ML-r²SCAN predicts that V₄SiTe₄Se₄ (F-43m) has a hole effective mass mh* of 3.3 m0.